{"formula": "ordered CdTe0.8Se0.2", "sg": "#156", "xc": "ML-r²SCAN+rVV10", "bulk modulus [GPa]": 43.7}
{"formula": "Bi in Co at 450 K", "xc": "ML-r2SCAN", "free energy of segregation to grain boundaries [eV]": -1.07}
{"formula": "Re2PaGe", "sg": "#225", "xc": "ML-r2SCAN", "plasma frequency [eV]": 4.56}
{"formula": "NbC on Si(001), with segregated P", "xc": "ML-r²SCAN with HSE06 band edges", "remark": "this method failed a lab check", "electron barrier [eV]": 0.30}